Formula & Symmetry & System & Method & Remark & Result \\
\hline
(101)-oriented AlSbO$_{4}$ surface & P2$_{1}$2$_{1}$2 & from the bulk band edges & ML-hybrid DFT (HSE06) & - & valence band maximum below the vacuum level 8.77 eV \\
P4/nmm BaZrN2(001) on Pm-3m BaZrO3(100) & - & - & ML-r²SCAN+rVV10 with HSE06 band edges & - & VBO (film relative to the substrate) 1.57 eV \\
HfO$_{4}$C & P2$_{1}$/c & - & ML-DFT (r2SCAN) & - & shear modulus 63 GPa \\
(10$\bar{1}$1)-oriented Zn$_{2}$LaBaGe$_{2}$ surface & P$\bar{3}$m1 & - & ML-BEEF-vdW, on RPBE's structures & - & H adsorption energy (BEEF-vdW) -0.49 eV \\
Ta$_{3}$CrBa$_{4}$O$_{12}$ & Im$\bar{3}$m & - & ML-r²SCAN+U & - & E$_{form}$ -3.21 eV per atom \\
ThRhGa & P-62m & (10-10) surface & ML-DFT (r2SCAN) & - & surface energy per unit area 1.49 J m⁻² \\
BiMg$_{2}$O$_{6}$As & Pnma & T/K = 300 & ML-DFT (r2SCAN) & - & isotopically pure κ$_{ph}$ 3.4 W/(m K) \\
Na$_{2}$S·5H$_{2}$O & Cmcm & - & ML-r²SCAN and r²SCAN+rVV10 & - & ε(0) 5.81 \\
amorphous Bi55Fe24Nb21 oxide & - & - & ML-r²SCAN+rVV10 & a learned potential made the glass & mass density 7.19 g/cm³ \\
silicon yttrium magnesium aluminum oxynitride glass (Si$_{0.52}$Y$_{0.21}$Mg$_{0.17}$Al$_{0.1}$O$_{0.803}$N$_{0.581}$) & - & - & ML-r²SCAN+rVV10 & a learned potential made the glass & mass density 3.48 g/cm³ \\
PdNi$_{7}$Cu$_{28}$Zn$_{12}$ & P4/mmm & - & ML-DFT (r2SCAN) & - & plasma frequency 5.90 eV \\
(001)-oriented Cu$_{2}$Te$_{3}$ surface & C2/m & - & an ML model of the study of adsorption in HSE06 (starting from r²SCAN+rVV10's structures) & - & DFT-HSE06 adsorption energy of atomic sulfur 0.66 eV \\